Output of a DFT surrogate (not first-principles results)

According to ML-DFT-r2SCAN, Cd3O2Cl2 [P21/c] has a conduction-band effective mass of 0.237 m_0.
According to ML-r2SCAN+rVV10, monoclinic GeIn₂Li₂S₆ [#9] has a conduction-band effective mass of 0.42 m_0.
According to ML-r2SCAN+rVV10, monoclinic BiH₂S₂SbTe₂ [#15] has a conduction-band effective mass of 0.245 m_0.
At the ML-DFT-r2SCAN level, K7Cd6Te6I3O20 [P-1] shows a conduction-band effective mass of 1.67 m_0.